Rough figures, taken from calculations and perturbed at random

At the approximate HSE06 level, the N_O-Ta_Zr pair in monoclinic ZrO2 [P21/c] shows a fixed-charge binding energy for N_O(+2) + Ta_Zr(+1) → N_O–Ta_Zr(+3) of 0.08 eV.

At the approximate HSE06 level, In on the Ge sublattice next to a single F interstitial in diamond-cubic Ge shows a binding energy (positive if they attract) (between neutral defects) of 1.21 eV.

At the approximate HSE06 level, the V_O-H_i pair in antiferrodistortive SrTiO3 (remark: sensitive to the host's soft mode; the perfect host can distort, which the reference lacks; the atom fills the vacancy) shows a binding energy of the complex formed via v_O(+2) + H_i(+1) + 2 e⁻ → v_O–H_i(+1) of 2.02 eV.

According to approximate HSE06, the C_O-C_O complex in α-Al2O3 [R-3c] (remark: a level of C_O–C_O may be missing) has an energy gain upon C_O(-1) + C_O(-1) → C_O–C_O(-2) of 0.94 eV.

According to approximate HSE06, the C-on-O substitution as a nearest neighbour of F on the O sublattice in monoclinic HfO2 has a binding energy for E_F pinned at the conduction band's bottom of 0.26 eV.

According to approximate HSE06, the nearest-neighbour pair of In substituting for Ga and one As atom in place of a host N atom in wurtzite GaN has a binding energy (Fermi level at the valence band's top) of -0.41 eV.

At the approximate HSE06 level, a vacancy of N next to interstitial H in sinoite (Si2N2O) (remark: v_N–H_i can rearrange into a lower defect; v_N can rearrange into a lower defect) shows a pair binding energy (v_N(+1) + H_i(+1) → v_N–H_i(+2)) of 0.03 eV.

According to approximate HSE06, the V_Te-V_Zn pair in ZnTe [F-43m] (remark: v_Te can rearrange into a lower defect) has a binding energy with the Fermi level at the valence band's top of 1.18 eV.